Estimates, from a fitted model

Columns: ML-estimated static permittivity; ML-estimated modulus of rigidity [GPa]; ML-estimated band gap [eV]; ML-estimated volume per atom [Å³]
LuNbS4 = 17.1, 27.1, 1.8, 21.5
Ba2TbNb0.4As0.6Ce0.018O6.036 = 21.6, 67, 3.8, 15.23
Y4Zr3O12 = 22.3, 89, 5.2, 13.03
Ca3TaCoO7 = 17.2, 76, 2.3, 11.91
Gd2Ni2Pd2O9 = 13.5, 64, 1.6, 11.49
NaNiI3 = 7.3, 7.4, 1.7, 31.9
AgTa0.2Nb0.8O3 = 209, 61, 2.8, 12.23
CsYO2 = 15.9, 46.6, 4.8, 18.43
CaSiAg2O4 = 11.1, 23.3, 2.8, 13.24
Gd3Mg2Ta5O19 = 22.1, 75, 4.7, 12.10
LaDyO3 = 27.6, 70, 5.5, 15.28
SmTaTiS6 = 45.2, 29.7, 0.72, 20.9
Ni2PbO4 = 12.6, 52, 1.4, 11.21
orthorhombic YTi0.94V0.06O3 (#62) = 15.5, 75, 1.4, 11.52
MnCr2CoO6 = 13.6, 72, 1.5, 10.08
Sr5Al6O14 = 9.5, 46.0, 6.0, 14.63